KₓAg₁₋ₓNbO₃ (x = 0.5)–KTaₓNb₁₋ₓO₃ (x = 0.25) heterointerface on a (001) PrScO₃ substrate
functional: an ML model of a dielectric-dependent hybrid+SOC
remark: this method failed a lab check
conduction-band offset (KTa₀.₂₅Nb₀.₇₅O₃ minus K₀.₅Ag₀.₅NbO₃): 0.01 eV

C₁₁H₇Cl₃N₂O in P-1, triclinic
functional: ML-r2SCAN+rVV10
predicted energy gap: 2.89 eV

Pd2B on BAs(001)
functional: ML-r2SCAN with HSE06 band edges
remark: this method failed a lab check
n-SBH: 1.38 eV

BaMnInF₇ in C2/c, monoclinic, at a temperature of 300 K
functional: ML-DFT (r2SCAN)
κ_L (isotopically pure): 1.12 W m⁻¹ K⁻¹

Sc3RuC4 on F-terminated diamond(001)
functional: ML-r2SCAN with HSE06 band edges
remark: this method failed a lab check
n-SBH: 0.72 eV

Cs₄Ta₃NbO₈F₈ in P2, monoclinic
functional: ML-DFT (r2SCAN)
formation energy from the elements: -3.24 eV/atom

amorphous 95.9SiO₂–2Sc₂O₃–2MgO (mol%)
functional: an ML model of a learned potential
ρ_mass: 2.22 g/cc

InₓAl₁₋ₓP (x = 0.625)–ZnₓMg₁₋ₓS (x = 0.125) heterointerface on a (110) Hg₀.₄₃₇₅Mg₀.₅₆₂₅Se substrate
functional: ML-HSE06+SOC
remark: this method failed a lab check
valence-band offset (In₀.₆₂₅Al₀.₃₇₅P minus Zn₀.₁₂₅Mg₀.₈₇₅S): 1.60 eV

Ba4In6O13 in Iba2
functional: ML-DFT (r2SCAN)
effective mass of a hole (m*_h): 0.79 m_0

MgZnSe₂ in Pna2₁, orthorhombic, lithium-on-zinc substitution, growth conditions giving the lowest defect formation energy
functional: ML-r2SCAN+rVV10 with HSE06 band edges
remark: further charges may be stable
formation energy (E_F = E_g/2): 0.07 eV

Na₂BaI₂Br₂ in Ama2, orthorhombic
functional: ML-hybrid DFT (HSE06)
predicted energy gap: 4.91 eV

LaInO₃ in P6₃cm, hexagonal, (21-30)-oriented surface
functional: ML-DFT (r2SCAN)
γ_surf: 0.91 J m-2